# Neural-network predictions (not first-principles results)

Q: What does ML-HSE06 give for Na2B2O5 [Pnma]?
A: The predicted band gap is 5.73 eV.

Q: What does ML-HSE06 give for Ca2ScNpN4 [P2/m]?
A: The predicted band gap is 1.48 eV.